Neural-network predictions for possibly hypothetical materials (not simulated directly).

When Eu₈In₃Ge₂PtAu in Pmmm, no. 47 is calculated with ML-r2SCAN meta-GGA, the density ρ is 8.31 g cm⁻³.
When a neutral vacant nickel site (Va_{Ni}) in Ni₅Al₃ in Pbam, no. 55 (in the nickel-rich limit) is calculated with ML-r2SCAN meta-GGA, the defect formation energy without geometry optimisation is 1.54 eV.
We ran ML-r2SCAN shifted to the HSE06 gap on FrKF₃ in R3m, no. 160 and found that its lowest photon energy with direct absorption coefficient α_dir ≥ 1 μm⁻¹ is 3.33 eV.
When InScSiO₅ in Pbam, no. 55 is calculated with ML-r2SCAN meta-GGA, the net spin moment is 0.000 Bohr magnetons per atom.